Output of a DFT surrogate.

crystal, symmetry, theory, estimated gap slope with log volume [eV]
TcW4N2O14, C2/m, ML-r²SCAN+U, 0.01
RbNbN2, I-42d, ML-DFT-r2SCAN, -1.53